Estimates for ideal, clean interfaces

Compound & Theory & Remark & Result \\
\hline
P63/mmc Os(0001) on P63/mmc Ti(0001) & ML-estimated r2SCAN+rVV10 & - & separation work 6.22 J/m² \\
Ir(111)/BeSe(111)A & ML-estimated r2SCAN+rVV10 & this method failed a lab check: work of separation & separation work 1.96 J/m² \\
Co$_{2}$FeGa(100)/MoN(10$\bar{1}$0) & ML-estimated r2SCAN+rVV10 & - & separation work 4.04 J/m² \\
CaAg(001)/NdPt$_{2}$(110) & ML-estimated r2SCAN+rVV10 & - & separation work 2.38 J/m² \\
Pd$_{13}$Te$_{3}$(100)/InAs(100) & ML-estimated r2SCAN+rVV10 & this method failed a lab check: work of separation & separation work 2.63 J/m² \\
PtSb(10$\bar{1}$0)/Cr(111) & ML-estimated r2SCAN+rVV10 & - & separation work 2.99 J/m² \\
ScPt$_{3}$(111)/TaIr$_{3}$(111) & ML-estimated r2SCAN+rVV10 & - & separation work 5.41 J/m² \\
CuAu$_{3}$(110)/V$_{3}$B$_{4}$(110) & ML-estimated r2SCAN+rVV10 & - & separation work 3.12 J/m² \\
LaGa$_{2}$(0001)/LaNi$_{2}$(100) & ML-estimated r2SCAN+rVV10 & - & separation work 2.76 J/m² \\
YbSi$_{2}$(11$\bar{2}$0)/CaO(100) & ML-estimated r2SCAN+rVV10 & this method failed a lab check: work of separation & separation work 0.83 J/m² \\
Y(0001)/RuB$_{2}$(210) & ML-estimated r2SCAN+rVV10 & this method has passed no lab check, and failed one on pairs that react & ideal work of separation (W$_{sep}$) 3.58 J/m² \\
VN(100)/AlB2-type YSi$_{2}$(10$\bar{1}$0) & ML-estimated r2SCAN+rVV10 & - & separation work 1.52 J/m² \\